Learned estimates of DFT results for known or invented materials:

At the ML model of the study of adsorption in HSE06 (starting from r²SCAN's structures) level, the (201) surface of Nb3AlB4 (space group P4) shows an adsorption energy of OH by HSE06 of -1.43 eV.
At the ML-RPBE level, a (11-20)-oriented surface of AsCuSSi (space group R3m) shows an adsorption energy of H by RPBE of -0.18 eV.
At the ML-r2SCAN meta-GGA level, a (1 1 0)-oriented surface of B2BaRu2 (space group I4/mmm) shows an adsorption energy of OH by r2SCAN of -1.68 eV.
According to ML-RPBE, a (1 0 1)-oriented surface of Au2PtSi (space group I4/mcm) has an adsorption energy of N by RPBE of 1.25 eV.
At the ML-r2SCAN meta-GGA level, a (0 1 0)-oriented surface of Pt9Ru2Sr4 (space group Cmmm) shows an adsorption energy of H by r2SCAN of -0.82 eV.
At the ML model of the study of adsorption in HSE06+D4 (starting from r²SCAN's structures) level, a (1 0 0)-oriented surface of FeSi (iron monosilicide) (space group Fm-3m) shows an adsorption energy of H by HSE06+D4 of -0.34 eV.
According to ML-BEEF-vdW, on RPBE's structures, a (10-11)-oriented surface of Ba4CuPtZn2 (space group P-6m2) has an adsorption energy of H by BEEF-vdW of -0.39 eV.
According to an ML model of the study of adsorption in HSE06+D4 (starting from r²SCAN's structures), a (1 1 0)-oriented surface of CuNi4Pd3 (space group P4mm) has an adsorption energy of C by HSE06+D4 of 2.03 eV.
According to an ML model of the study of adsorption in HSE06+D4 (starting from r²SCAN's structures), a (0 1 0)-oriented surface of AsGeRh (space group P21/c) has an adsorption energy of CO by HSE06+D4 of -1.18 eV.
According to an ML model of the study of adsorption in HSE06 (starting from r²SCAN's structures), a (1 -1 4)-oriented surface of Bi25HfMnS3Se18Th (space group P1) has an adsorption energy of Cl by HSE06 of -0.64 eV.
At the ML-RPBE level, a (0 0 1)-oriented surface of Cr3P3Sr2 (space group Immm) shows an adsorption energy of H by RPBE of -0.28 eV.
According to an ML model of the study of adsorption in HSE06+D4 (starting from r²SCAN's structures), the (102) surface of PdGe2 (space group Pnma) has an adsorption energy of CO by HSE06+D4 of -0.65 eV.
At the ML-RPBE level, a (0001)-oriented surface of Fe3V (space group R-3m) shows an adsorption energy of N by RPBE of -1.18 eV.
According to an ML model of the study of adsorption in HSE06+D4 (starting from r²SCAN's structures), the (100) surface of CaAsSe (space group P213) has an adsorption energy of NH3 by HSE06+D4 of -1.07 eV.
At the ML-r2SCAN meta-GGA level, a (3 2 1)-oriented surface of PaW7 (space group Im-3m) shows an adsorption energy of NH3 by r2SCAN of -1.10 eV.
According to ML-RPBE, a (0001)-oriented surface of BiLi7Sr (space group P3m1) has an adsorption energy of N by RPBE of -1.39 eV.
According to an ML model of the study of adsorption in HSE06+D4 (starting from r²SCAN's structures), a (1 3 1)-oriented surface of BaO5Sn2 (space group Cmmm) has an adsorption energy of OH by HSE06+D4 of 1.00 eV.
According to an ML model of the study of adsorption in HSE06+D4 (starting from r²SCAN's structures), a (10-11)-oriented surface of Ba2NZn (space group P63mc) has an adsorption energy of Cl by HSE06+D4 of -2.98 eV.
At the ML-RPBE level, the (001) surface of MoZnAl2 (space group I-4m2) shows an adsorption energy of N by RPBE of -0.89 eV.
According to ML-RPBE, a (1 2 0)-oriented surface of La3PtSn7 (space group Amm2) has an adsorption energy of N by RPBE of -0.11 eV.
At the ML-r2SCAN meta-GGA level, a (10-11)-oriented surface of Au6Ho6MgZn (space group P63/m) shows an adsorption energy of H2O by r2SCAN of -1.08 eV.
According to an ML model of the study of adsorption in HSE06+D4 (starting from r²SCAN's structures), the (101) surface of Cu6MnV3 (space group P21/m) has an adsorption energy of Cl by HSE06+D4 of -2.19 eV.
At the ML-RPBE level, a (1 0 0)-oriented surface of Cr2O9U (space group P-1) shows an adsorption energy of O by RPBE of 3.75 eV.
According to ML-r2SCAN meta-GGA, a (1 1 0)-oriented surface of Ag3BiNi4O12 (space group Im-3) has an adsorption energy of H by r2SCAN of -2.26 eV.
At the ML-r2SCAN meta-GGA level, a (0001)-oriented surface of Gd2Zn7 (space group R-3m) shows an adsorption energy of H2O by r2SCAN of -0.78 eV.
At the ML-RPBE level, a (11-20)-oriented surface of VSe (vanadium monoselenide) (space group P-6m2) shows an adsorption energy of H by RPBE of -0.21 eV.
At the ML model of the study of adsorption in HSE06+D4 (starting from r²SCAN's structures) level, a (10-10)-oriented surface of CuIn3Si5 (space group P63/mcm) shows an adsorption energy of H by HSE06+D4 of -0.38 eV.
According to an ML model of the study of adsorption in HSE06 (starting from r²SCAN's structures), a (3 3 1)-oriented surface of Ta13CrH9C3N2 (space group F-43m) has an adsorption energy of O by HSE06 of -2.35 eV.
According to an ML model of the study of adsorption in HSE06+D4 (starting from r²SCAN's structures), a (3 1 -1)-oriented surface of C3Sm2Y2 (space group C2/m) has an adsorption energy of CO by HSE06+D4 of -2.44 eV.
At the ML-RPBE level, the (100) surface of Fe5Si3 (space group I4/mcm) shows an adsorption energy of Cl by RPBE of -1.25 eV.
At the ML-RPBE level, the (100) surface of Pb3CdO (space group Pm-3m) shows an adsorption energy of O by RPBE of 1.20 eV.
According to ML-RPBE, the (001) surface of LaCu5Si (space group Pnma) has an adsorption energy of N by RPBE of -0.53 eV.